Machine-learning estimates, not calculations

Formula	Functional	Remark	Interface separation energy [J/m2]
CuZn(110) coating on V2O5(001) (shcherbinaite structure)	ML-predicted r2SCAN+rVV10	this method failed a lab check: a work of adhesion's change between two substrates	1.12